CdP$_{2}$(010) [Pna2$_{1}$]/K$_{2}$S(111) [Fm$\bar{3}$m] interface by ML-r²SCAN+rVV10 with HSE06 band edges → barrier height for holes going from the film to the substrate 1.05 eV
PbSe(110) [Fm$\bar{3}$m]/Al$_{2}$O$_{3}$(0001) [R$\bar{3}$c] interface by ML-r²SCAN+rVV10 with HSE06 band edges → barrier height for holes going from the film to the substrate 3.06 eV
BaF$_{2}$(111) [Fm$\bar{3}$m]/BAs(110) [F$\bar{4}$3m] interface by ML-r²SCAN+rVV10 with HSE06 band edges → barrier height for holes going from the film to the substrate -5.11 eV
HfSiO$_{4}$(100) [I4$_{1}$/amd]/Ag$_{2}$ZnSiS$_{4}$(010) [Pc] interface by ML-r²SCAN+rVV10 with HSE06 band edges → barrier height for holes going from the film to the substrate -2.81 eV
Fm-3m KCl(100) on Pnma BaCO3(001) by ML-r²SCAN+rVV10 with HSE06 band edges → barrier height for holes going from the film to the substrate -0.82 eV
Fm-3m BaF2(110) on P63/mmc CuScO2(10-10) by ML-r²SCAN+rVV10 with HSE06 band edges → barrier height for holes going from the film to the substrate -4.40 eV
R-3c InBO3(10-11) on Pca21 HfO2(100) by ML-r²SCAN+rVV10 with HSE06 band edges → barrier height for holes going from the film to the substrate 0.20 eV
CaF$_{2}$(111) [Fm$\bar{3}$m]/DyCl$_{3}$(001) [Cmcm] interface by ML-r²SCAN+rVV10 with HSE06 band edges (remark: 4f levels left out) → barrier height for holes going from the film to the substrate -1.78 eV
Ar(100) [Fm$\bar{3}$m]/BaTiO$_{3}$(110) [P4mm] interface by ML-r²SCAN+rVV10 with HSE06 band edges → barrier height for holes going from the film to the substrate -4.24 eV
RbTbSe$_{2}$(0001) [R$\bar{3}$m]/HfSe$_{3}$(001) [P2$_{1}$/m] interface by ML-r²SCAN+rVV10 with HSE06 band edges (remark: 4f levels left out) → barrier height for holes going from the film to the substrate 0.59 eV
TiO$_{2}$(100) [P4$_{2}$/mnm]/CaCrO$_{4}$(100) [I4$_{1}$/amd] interface by ML-r²SCAN+rVV10 with HSE06 band edges → barrier height for holes going from the film to the substrate 0.90 eV
Bi$_{2}$Se$_{3}$(0001) [R$\bar{3}$m]/InP(111)B [F$\bar{4}$3m] interface, lattice match 2 by ML-r²SCAN+rVV10 with HSE06 band edges → barrier height for holes going from the film to the substrate -0.84 eV
LiI(100) [Fm$\bar{3}$m]/TeO$_{3}$(01$\bar{1}$2) [R$\bar{3}$c] interface by ML-r²SCAN+rVV10 with HSE06 band edges → barrier height for holes going from the film to the substrate 2.59 eV
MgS(100) [Fm$\bar{3}$m]/Cu$_{2}$CdSnTe$_{4}$(001) [I$\bar{4}$2m] interface by ML-r²SCAN+rVV10 with HSE06 band edges → barrier height for holes going from the film to the substrate -1.62 eV
ZnGeAs$_{2}$(110) [I$\bar{4}$2d]/BaSrTi$_{2}$O$_{6}$(100) [I4mm] [perovskite (110)] interface by ML-r²SCAN+rVV10 with HSE06 band edges → barrier height for holes going from the film to the substrate 3.35 eV
F-43m ZnTe(100) on R-3m MgAl2Se4(0001) by ML-r²SCAN+rVV10 with HSE06 band edges → barrier height for holes going from the film to the substrate 1.16 eV
P-1 Fe3Al2Si3(001) on R3m MoS2(0001), fit 2 by ML-r²SCAN+rVV10 with HSE06 band edges → barrier height for holes going from the film to the substrate 0.60 eV
ScAlN$_{2}$(110) [Pmc2$_{1}$] [wurtzite (10-10)]/KErS$_{2}$(10$\bar{1}$4) [R$\bar{3}$m] interface by ML-r²SCAN+rVV10 with HSE06 band edges (remark: 4f levels left out) → barrier height for holes going from the film to the substrate -0.08 eV
GaN(11$\bar{2}$0) [P6$_{3}$mc]/BaTe(100) [Fm$\bar{3}$m] interface by ML-r²SCAN+rVV10 with HSE06 band edges → barrier height for holes going from the film to the substrate -1.03 eV
Li$_{2}$O(111) [Fm$\bar{3}$m]/PrAlO$_{3}$(11$\bar{2}$0) [R$\bar{3}$c] interface, lattice match 2 by ML-r²SCAN+rVV10 with HSE06 band edges (remark: 4f levels left out) → barrier height for holes going from the film to the substrate 1.89 eV
RbLaO$_{2}$(0001) [R$\bar{3}$m]/Y$_{2}$SiO$_{5}$(10$\bar{1}$) [C2/c] interface by ML-r²SCAN+rVV10 with HSE06 band edges → barrier height for holes going from the film to the substrate 3.77 eV
NaBr(100) [Fm$\bar{3}$m]/Rb$_{2}$S$_{5}$(001) [P2$_{1}$2$_{1}$2$_{1}$] interface by ML-r²SCAN+rVV10 with HSE06 band edges → barrier height for holes going from the film to the substrate -1.57 eV
CaTe(100) [Fm$\bar{3}$m]/HfO$_{2}$(101) [P4$_{2}$/nmc] interface by ML-r²SCAN+rVV10 with HSE06 band edges → barrier height for holes going from the film to the substrate 3.64 eV
P-3m1 MgI2(01-11) on Cmcm Ta3N5(001) by ML-r²SCAN+rVV10 with HSE06 band edges → barrier height for holes going from the film to the substrate -0.39 eV
P63/mmc BaAgSb(0001) on R-3m CdCl2(0001), fit 2 by ML-r²SCAN+rVV10 with HSE06 band edges → barrier height for holes going from the film to the substrate 4.94 eV
Sr$_{3}$GeO(100) [Pnma]/ZnSiAs$_{2}$(110) [I$\bar{4}$2d] interface by ML-r²SCAN+rVV10 with HSE06 band edges → barrier height for holes going from the film to the substrate 0.68 eV
P212121 BaGeO3(001) on P42/mnm MgH2(100) by ML-r²SCAN+rVV10 with HSE06 band edges → barrier height for holes going from the film to the substrate -1.48 eV
CuGaS$_{2}$(110) [I$\bar{4}$2d]/CuInSe$_{2}$(110) [I$\bar{4}$2d] interface by ML-r²SCAN+rVV10 with HSE06 band edges → barrier height for holes going from the film to the substrate -0.28 eV
Fm-3m NaF(100) on C2/m MgV2O6(001), fit 2 by ML-r²SCAN+rVV10 with HSE06 band edges → barrier height for holes going from the film to the substrate -1.92 eV
R-3c LaAlO3(01-12) on R3m GeTe(11-20) by ML-r²SCAN+rVV10 with HSE06 band edges → barrier height for holes going from the film to the substrate -2.76 eV
R-3m LaCuO2(01-12) on Pnma YF3(010) by ML-r²SCAN+rVV10 with HSE06 band edges → barrier height for holes going from the film to the substrate 4.76 eV
P63/mmc YCuO2(11-20) on Pna21 CdGeN2(010) by ML-r²SCAN+rVV10 with HSE06 band edges → barrier height for holes going from the film to the substrate 0.18 eV